Machine-learning estimates, not calculations

Compound, System, Theory, Energy barrier for diffusion (excluding formation) [eV]
ZnTe, "mobile interstitial Mn carrying total charge +1, zinc-blende", ML-r2SCAN, 0.45